{"compound": "InLa3Zn", "space_group": "Imma", "method": "ML-r²SCAN", "longitudinal sound speed [km/s]": 3.3}
{"compound": "La5YSc2Cu4", "space_group": "P4/mbm", "method": "ML-r²SCAN", "longitudinal sound speed [km/s]": 3.5}
{"compound": "AsGaPt2Sr", "space_group": "I4mm", "method": "ML-r²SCAN", "longitudinal sound speed [km/s]": 3.6}
{"compound": "As2Ga3S4Te9Y18", "space_group": "C2/m", "method": "ML-r²SCAN+rVV10", "longitudinal sound speed [km/s]": 4.8}
{"compound": "B2Co2Ir", "space_group": "Pnnm", "method": "ML-r²SCAN", "longitudinal sound speed [km/s]": 5.9}
{"compound": "NbAu2", "space_group": "Cmcm", "method": "ML-r²SCAN", "longitudinal sound speed [km/s]": 4.1}
{"compound": "S5TeY5", "space_group": "C2/m", "method": "ML-r²SCAN", "longitudinal sound speed [km/s]": 5.4}
{"compound": "Ca4Co2N5Ru", "space_group": "P-3m1", "method": "ML-r²SCAN", "longitudinal sound speed [km/s]": 6.3}
{"compound": "Al3Ga2Sc", "space_group": "C2/c", "method": "ML-r²SCAN", "longitudinal sound speed [km/s]": 5.8}
{"compound": "Co2Er3Ga4Ge6", "space_group": "C2/m", "method": "ML-r²SCAN", "longitudinal sound speed [km/s]": 4.5}
{"compound": "Ga3IrNi2", "space_group": "P4/mmm", "method": "ML-r²SCAN", "longitudinal sound speed [km/s]": 4.9}
{"compound": "CuLa4Nb5", "space_group": "P4/mmm", "method": "ML-r²SCAN", "longitudinal sound speed [km/s]": 3.6}
{"compound": "Ca2Mg3Pd2Pt2Sc2Y2", "space_group": "Amm2", "method": "ML-r²SCAN", "longitudinal sound speed [km/s]": 4.1}
{"compound": "N2Pt7Ti", "space_group": "I4/mmm", "method": "ML-r²SCAN", "longitudinal sound speed [km/s]": 4.6}
{"compound": "V12Rh57Pt3B", "space_group": "P31m", "method": "ML-r²SCAN", "longitudinal sound speed [km/s]": 6.2}
{"compound": "Al2Pd3PtSc2", "space_group": "P3m1", "method": "ML-r²SCAN", "longitudinal sound speed [km/s]": 4.9}
{"compound": "GaRh2Zr", "space_group": "I4/mmm", "method": "ML-r²SCAN", "longitudinal sound speed [km/s]": 5.5}
{"compound": "Cu2FeMg4", "space_group": "C2/m", "method": "ML-r²SCAN", "longitudinal sound speed [km/s]": 5.2}
{"compound": "MnLa3Y2Se6", "space_group": "C2/m", "method": "ML-r²SCAN+rVV10", "longitudinal sound speed [km/s]": 4.4}
{"compound": "AsBa3", "space_group": "Pm-3m", "method": "ML-r²SCAN", "longitudinal sound speed [km/s]": 2.8}
{"compound": "GaLi2NiS4", "space_group": "I-42m", "method": "ML-r²SCAN", "longitudinal sound speed [km/s]": 5.1}
{"compound": "CoKNi2O6", "space_group": "P1", "method": "ML-r²SCAN+U", "longitudinal sound speed [km/s]": 5.7}
{"compound": "kagome LuSn6V6", "method": "ML-r²SCAN", "longitudinal sound speed [km/s]": 5.4}
{"compound": "sodium metasilicate", "space_group": "Fddd", "method": "ML-r²SCAN", "longitudinal sound speed [km/s]": 6.8}
{"compound": "Eu2La8Zn", "space_group": "P-31m", "method": "ML-r²SCAN", "longitudinal sound speed [km/s]": 2.6}
{"compound": "Nb2Sc3Sn3Ti10Zr2", "space_group": "I2_12_12_1", "method": "ML-r²SCAN", "longitudinal sound speed [km/s]": 5.3}
{"compound": "Nb14O23Ra4", "space_group": "Cmmm", "method": "ML-r²SCAN", "longitudinal sound speed [km/s]": 6.4}
{"compound": "Ga3Sr7", "space_group": "C2/m", "method": "ML-r²SCAN", "longitudinal sound speed [km/s]": 3.2}
{"compound": "Al10La5Mg17Sn6", "space_group": "Pc", "method": "ML-r²SCAN", "longitudinal sound speed [km/s]": 5.1}
{"compound": "AlPdRhW", "space_group": "F-43m", "method": "ML-r²SCAN", "longitudinal sound speed [km/s]": 5.1}
{"compound": "La7O2Pb3", "space_group": "Cmmm", "method": "ML-r²SCAN", "longitudinal sound speed [km/s]": 3.5}
{"compound": "FNO4Ti", "space_group": "P-1", "method": "ML-r²SCAN+U", "longitudinal sound speed [km/s]": 4.9}